Estimates for ideal, clean interfaces

I4/mmm TaNi2(112) on Fm-3m CoSi2(110) by ML-predicted r2SCAN+rVV10 -> W_sep 4.19 J/m^2
P6322 Ni3N(11-21) on I4/mmm WSi2(001) by ML-predicted r2SCAN+rVV10 -> W_sep 3.96 J/m^2
Fm-3m Ag(111)/Fm-3m Cs2TeCl6(110) interface by ML-predicted r2SCAN+rVV10 (remark: this method failed a lab check: work of separation) -> W_sep 0.34 J/m^2
P4/mbm YB4(100) on R-3m NaInSe2(01-12) by ML-predicted r2SCAN+rVV10 (remark: this method failed a lab check: work of separation) -> W_sep 1.77 J/m^2